Surrogate-model predictions for known or invented materials (not calculations)

| crystal | space group | system | functional | remark | ionization energy [eV] |
|---|---|---|---|---|---|
| Hf3Sn2Se4S9 | P21/m, No. 11 | (1 0 -1) surface plane, from the bulk band edges | ML-r2SCAN+rVV10 | - | 5.3 |
| RbSbS2 | C2/c, No. 15 | (1 1 0) surface plane, from the bulk band edges | ML-r2SCAN+rVV10 | - | 3.8 |
| Ba2NbCrN5 | Cmc21, No. 36 | (1 0 0) surface plane, from the bulk band edges | ML-HSE06 | - | 4.2 |
| La(H2AsO2)3·H2O | P-1, No. 2 | (0 1 0) surface plane, from the bulk band edges | ML-HSE06 | - | 7.2 |
| Ca2Os3O8 | C2/m, No. 12 | (1 1 0) surface plane, from the bulk band edges | ML-HSE06 | - | 5.2 |
| Cd7SnP16 | P1, No. 1 | (1 0 0) surface plane, from the bulk band edges | ML-r2SCAN+rVV10 | - | 5.0 |
| CaP7 | P21/c, No. 14 | (0 1 1) surface plane, from the bulk band edges | ML-HSE06 | - | 4.9 |
| C7H9LiO9S | P-1, No. 2 | (1 0 0) surface plane, from the bulk band edges | ML-r2SCAN+rVV10 | - | 6.1 |
| Zr2MoI6 | P-1 | (012) surface, from the bulk band edges | ML-r2SCAN+U | - | 4.8 |
| Ba3ScAs3 | P21/c, No. 14 | (1 1 -1) surface plane, from the bulk band edges | ML-HSE06 | - | 3.3 |
| SrHgNpBr6 | P312, No. 149 | (2-1-11) surface plane, from the bulk band edges | ML-HSE06 | - | 6.4 |
| ZnSe | R3m, No. 160 | (11-20) surface plane, from the bulk band edges | ML-r2SCAN+rVV10 | - | 5.9 |
| MgBe2V2O8 | P-3 | (20-21) surface, from the bulk band edges | ML-HSE06 | - | 9.4 |
| LiSm2YTe5 | Immm, No. 71 | (1 2 1) surface plane, from the bulk band edges | ML-r2SCAN | 4f levels left out | 5.1 |
| AsO(PO4) | Cc, No. 9 | (0 1 0) surface plane, from the bulk band edges | ML-HSE06 | - | 11.0 |
| Ca3Cu2Fe2O5Se2 | I4/mmm, No. 139 | (0 0 1) surface plane, from the bulk band edges | ML-r2SCAN | - | 5.3 |